Rough figures, taken from calculations and perturbed at random

At the approximate HSE06 level, a single H interstitial and interstitial H on neighbouring sites in monoclinic HfO2 in P21/c shows a neutral-state association energy of 2.9 eV.